# Neural-network predictions for materials that may not exist (not calculations)

1. Ti5NbGa3 [P63/mcm]: ML-DFT-r2SCAN magnetic moment 0.001 μB/atom
2. Sr4PtTi2O10 [Cmce], at a temperature of 300 K: ML-DFT-r2SCAN lattice thermal conductivity 1.92 W/(m K)
3. K2Re4O9 [P-3c1]: ML-DFT-r2SCAN lead of parallel spins over the best other order -208 meV per magnetic atom
4. NaBaS3O6C3H3 [C2/m]: ML-DFT-r2SCAN hole Frohlich coupling 8.8